Estimated by a model fitted to DFT

- R-3m PdCoO2(01-12) on Fm-3m Co(110): ML-r2SCAN+rVV10 work of separation W<sub>sep</sub> 2.72 J m-2